Surrogate-model predictions

* β-Ga2O3, Cu on the Ga site paired with a P atom occupying an O site: ML-HSE06 stabilization energy of the pair in Cu_Ga(0) + P_O(+5) → Cu_Ga–P_O(+5) 3.78 eV
* wurtzite AlN, Ba on Al's site next to interstitial Cr: ML-HSE06 reaction energy gain for Ba_Al(-1) + Cr_i(+1) → Ba_Al–Cr_i(0) 1.04 eV
* α-Al2O3, first-neighbour pair formed by a single Cl atom replacing O and an interstitial Co atom: ML-estimated HSE06 association energy for Cl_O(+1) + Co_i(+2) → Cl_O–Co_i(+3) -0.73 eV
* wurtzite GaN (P63mc), single Zr atom replacing Ga paired with Cl substituting for N at nearest-neighbour distance: ML-estimated HSE06 reaction energy gain for Cl_N(+2) + Zr_Ga(+1) → Cl_N–Zr_Ga(+3) -1.06 eV
* m-HfO2, Se substituting for O and the F_O substitutional defect side by side: ML-predicted HSE06 E_B (neutral) 0.51 eV
* 4H-SiC, Be on Si's site next to Cr on C's site: ML-HSE06 charge-conserving binding energy for Be_Si(-2) + Cr_C(+1) → Be_Si–Cr_C(-1) 2.46 eV
* zinc-blende GaAs, Ba occupying one Ga site directly beside Na occupying one Ga site: surrogate HSE06 binding energy of the pair in charge state -3 -0.29 eV